Machine-learning estimates, not calculations

{"compound": "Pm-3n W(111) on Cmcm Pd3S(001)", "method": "ML-r²SCAN+rVV10", "work of separation [J/m²]": 4.66}
{"compound": "Im-3m Nb(110) on Im-3m Na(100)", "method": "ML-r²SCAN+rVV10", "work of separation [J/m²]": 1.03}
{"compound": "P63/mmc Zn(0001) on Pm-3m YbHg(100)", "method": "ML-r²SCAN+rVV10", "work of separation [J/m²]": 2.04}
{"compound": "Ta2Se3(10-1) grown on ScGe2(021)", "method": "ML-r²SCAN+rVV10", "work of separation [J/m²]": 0.59}
{"compound": "Bi(01-12) grown on Sr3P2O8(0001)", "method": "ML-r²SCAN+rVV10", "remark": "this method failed a lab check: work of separation", "work of separation [J/m²]": 0.28}
{"compound": "V2MoO8(010) grown on BeTe(110)", "method": "ML-r²SCAN+rVV10", "work of separation [J/m²]": 1.15}
{"compound": "SrSnO3(010) grown on SrTiN2(001)", "method": "ML-r²SCAN+rVV10", "work of separation [J/m²]": 3.05}
{"compound": "Nb3Sn(111) grown on MgI2(0001)", "method": "ML-r²SCAN+rVV10", "remark": "this method failed a lab check: work of separation", "work of separation [J/m²]": 0.61}
{"compound": "MoGe2(001) grown on Ni3Sn4(20-1)", "method": "ML-r²SCAN+rVV10", "work of separation [J/m²]": 2.51}
{"compound": "TiSi2(021) (Cmcm) grown on rhombohedral LaAlO3(10-14)", "method": "ML-r²SCAN+rVV10", "remark": "this method failed a lab check: work of separation", "work of separation [J/m²]": 1.38}
{"compound": "Ti2O(01-11) grown on Sn(101)", "method": "ML-r²SCAN+rVV10", "work of separation [J/m²]": 2.1}
{"compound": "TaSb2(001) grown on NbP(101)", "method": "ML-r²SCAN+rVV10", "work of separation [J/m²]": 2.98}